Ca(111) on TiO2-terminated SrTiO₃(001) | ML-r2SCAN+rVV10 (remark: this method failed a lab check) | work of separation 2.39 J m⁻²
NiAl(110) on Li₃PO₄(010) | ML-r2SCAN+rVV10 (remark: this method failed a lab check) | work of separation 0.54 J m⁻²
amorphous Y₂₆.₄Al₁₃.₆O₆₀ | ML-r2SCAN+rVV10 (remark: a learned potential made the glass) | energy of formation ΔEf -3.65 eV per atom
trigonal MgB₂C₂ (P3̄m1), point defect Li_{B} | ML-r2SCAN with HSE06 band edges (remark: further charges may be stable) | (0/−1) charge transition level above the VBM 0.27 eV
monoclinic Sn₂SeO₃ (P2₁/c), point defect Ge_{Se} | ML-r2SCAN with HSE06 band edges (remark: further charges may be stable) | (0/−1) charge transition level above the VBM 1.48 eV
monoclinic AgFeW₂O₈ (P2/c), point defect Mg_{Fe} | ML-DD-RSH-CAM (remark: further charges may be stable) | (0/−1) charge transition level above the VBM 1.06 eV
tetragonal Tb₂ScGe₂ (P4/mbm) | ML-DFT-r2SCAN (remark: 4f levels left out) | estimated band gap 0.00 eV
a-HfO₁.₂₂N₀.₅₂ on top of 1L-WSe₂ | ML-r2SCAN with hybrid band edges (remark: a learned potential made the glass; this method failed a lab check) | electron injection barrier 1.23 eV
amorphous Si₁₈.₂La₁₆.₇Al₃.₉O₄₉N₁₂.₂ | an ML model of a learned potential | mass density (ρ) 4.53 g/cm³
monoclinic RbNa₄In₃Ge₂O₁₁(102) (P2₁/c) | an ML model of the study of adsorption in HSE06 (starting from r2SCAN+rVV10's structures) | DFT-HSE06 adsorption energy of atomic oxygen 3.02 eV
In0.5Ga0.5Sb/InAs on InAs(110) | ML-HSE06 + spin-orbit coupling (remark: this method failed a lab check) | VBO (first layer relative to the second layer) 0.83 eV
tetragonal Li₂WS₄ (I4̄2m), point defect V_{S}×, S-rich | ML-DFT-r2SCAN | formation enthalpy 3.05 eV
orthorhombic CaMn₂O₅ (Pmmn) | ML-PBEsol+U (remark: without LO-TO splitting) | ω_max(Γ) 753 cm⁻¹
hexagonal K₂Au₃Si₄O₈ (P6/mmm) | ML-DFT-r2SCAN (remark: without LO-TO splitting) | ω_max(Γ) 1187 cm⁻¹
Bi8Si16O47S (P1) | ML-r2SCANh | formation energy -2.43 eV per atom
amorphous Si₁₈.₉Sr₁₆.₈Y₆.₃O₄₆.₅N₁₁.₆ | an ML model of a learned potential | mass density (ρ) 3.86 g/cm³
trigonal ordered Cs₀.₅K₀.₅CdP(011̄1) (P3̄m1) | ML-BEEF-vdW, on RPBE's structures | BEEF-vdW-computed energy of adsorption for OH -0.24 eV
orthorhombic SrGaO(BO₃) (Ccc2), (110) surface, from the bulk band edges | ML-DFT-HSE06 | VBM depth below vacuum 7.15 eV
Ca2As2O7 (C2/m), (111) surface, from the bulk band edges | ML-DFT-HSE06 | VBM depth below vacuum 7.77 eV
K2MgS2 (Ibam), (021) surface | ML-DFT-r2SCAN | nitrogen adsorption energy calculated with the r²SCAN functional 2.03 eV
tetragonal NaGaGeO₄ (I4̄) | ML-r2SCAN+rVV10 | shear elastic modulus 25.9 GPa
trigonal Sr₅In₂Te₂S₆(0001) (P3̄m1), from the bulk band edges | ML-r2SCAN+rVV10 | VBM depth below vacuum 5.35 eV
monoclinic Ag₂BAlSe₂S₂(111̄) (C2) | ML-DFT-r2SCAN | E_surf 0.34 J m⁻²
cubic BP(110)/tetragonal GdVO₄(100) interface | ML-r2SCAN+rVV10 with HSE06 band edges (remark: 4f levels left out) | VBO (film relative to the substrate) 3.25 eV